# Estimates from a network trained on simulations for materials that may not exist (not first-principles results)

| Crystal | Space group | Theory | Predicted band gap [eV] |
|---|---|---|---|
| cubic BaBeMnO₆W | F4̄3m | ML-r2SCAN+U | 2.26 |
| monoclinic VO₂F·H₂O | P2₁ | ML-r2SCAN+rVV10 | 2.42 |